Task: estimate the ML-r²SCAN result for Na2LaScSe2S2 [R3].
Answer: electronic permittivity 5.7

Task: estimate the ML-HSE result for In$_{5}$Co$_{2}$O$_{12}$ [R3m, rhombohedral].
Answer: electronic permittivity 6.4

Task: estimate the ML-r²SCAN+U and HSE06 result for NiWSiO$_{6}$ [P2, monoclinic].
Answer: electronic permittivity 4.5

Task: estimate the ML-HSE result for Ta$_{3}$AsO$_{10}$ [P1, triclinic].
Answer: electronic permittivity 4.3

Task: estimate the ML-r²SCAN and r²SCAN+rVV10 result for CaCdSnSe4 [I-4].
Answer: electronic permittivity 5.6

Task: estimate the ML-r²SCAN and r²SCAN+rVV10 result for GaS3 [P21/m].
Answer: electronic permittivity 6.0

Q: What does ML-r²SCAN+U and HSE06 give for BiCoSeO6 [P-31c]?
A: The electronic permittivity is 5.3.

Task: estimate the ML-r²SCAN result for CoTcO$_{3}$ [R32, rhombohedral].
Answer: electronic permittivity 9

Task: estimate the ML-r²SCAN result for Y(CO3)(OH) [P212121].
Answer: electronic permittivity by r2SCAN 3.0

Q: What does ML-r²SCAN and r²SCAN+rVV10 give for LiAgSiF6 [P-31c]?
A: The electronic permittivity is 2.1.

Task: estimate the ML-r²SCAN result for ZnWSiN$_{4}$ [I2$_{1}$2$_{1}$2$_{1}$, orthorhombic].
Answer: electronic permittivity 6.2

Q: What does ML-HSE give for Rb$_{3}$AgNb$_{4}$O$_{12}$ [Im-3, cubic]?
A: The electronic permittivity is 5.4.

Q: What does ML-r²SCAN and r²SCAN+rVV10 give for Ca$_{3}$BiP [R-3c, rhombohedral]?
A: The electronic permittivity is 9.

Task: estimate the ML-HSE result for lithium iron(III) pyrophosphate (LiFeP$_{2}$O$_{7}$) [Aem2, orthorhombic].
Answer: electronic permittivity 2.9

Task: estimate the ML-r²SCAN result for MgZn$_{3}$F$_{8}$ [Cm, monoclinic].
Answer: electronic permittivity 2.2

Task: estimate the ML-r²SCANh result for RaSrSn2O6 [P4/mmm].
Answer: electronic permittivity 4.0

Task: estimate the ML-HSE06, on the structure from r²SCANh result for Y3Al5O12 [Ia-3d].
Answer: electronic permittivity in HSE06 3.3

Task: estimate the ML-r²SCAN result for Ca$_{2}$ZnSi$_{2}$O$_{7}$ [P-42$_{1}$m, tetragonal].
Answer: electronic permittivity by r2SCAN 2.9

Q: What does ML-HSE give for Cu$_{2}$Mn$_{3}$V$_{3}$O$_{12}$ [C2/c, monoclinic]?
A: The electronic permittivity is 5.9.

Q: What does ML-r²SCAN give for vanadyl arsenate (VO(AsO$_{4}$)) [Cc, monoclinic]?
A: The electronic permittivity by r2SCAN is 4.2.

Q: What does ML-r²SCAN give for Ca$_{3}$Al$_{2}$Si$_{3}$O$_{12}$ [Ia-3d, cubic]?
A: The electronic permittivity is 3.1.

Task: estimate the ML-HSE06, on the structure from r²SCAN+U result for nickel bromate (Ni(BrO$_{3}$)$_{2}$) [P3, trigonal].
Answer: electronic permittivity 3.3

Q: What does ML-r²SCAN give for MgBAsS5 [P21/c]?
A: The electronic permittivity by r2SCAN is 4.9.

Q: What does ML-HSE06, on the structure from r²SCAN give for Ni$_{2}$Sn$_{3}$O$_{8}$ [C2/m, monoclinic]?
A: The electronic permittivity in HSE06 is 3.8.